Rough figures, taken from calculations and perturbed at random.

The strongest segregation energy obtained with approximate r²SCAN for W with Te in solid solution (650 K) is -2.95 eV.
The value we adopt for the approximate HSE pair binding energy (positive if bound) for Cl_O[+] + Cu_Zn[0] + e⁻ ⇌ (Cl_O-Cu_Zn)[0] of a pair made of Cl on the O site and Cu on the Zn site in zincite (zinc(II) oxide) is 0.62 eV.
For reference, the approximate HSE migration energy in the (1 0 0) plane for C_i diffusion in ZrO2 (zirconium oxide) (P2_1/c, monoclinic, charge state -2) is 1.66 eV.
Within approximate r²SCAN, the energy difference ΔE for As-site substitution in the first GaAs atomic layer, measured from the main interface site for S in place of As or P at the interface of In0.5Ga0.5P on GaAs(001) (1.56×10¹⁴ per cm²) comes to about 0.10 eV.
Estimated pair binding energy (positive if bound) for neutral defects for a pair made of Ge on the Si site and a K interstitial in α-quartz silicon dioxide (approximate HSE): 1.58 eV.
For Hf migration by the interstitial mechanism in Ga2O3 (C2/m, β-phase, charge +4) (remark: In r2SCAN a form with the displaced host atom further from the guest, or the host further rearranged, lies up to 0.4 eV below the lowest compact form), the upper-bound migration energy E_m parallel to the (1 0 0) plane at the approximate r²SCAN level of theory is 1.72 eV.
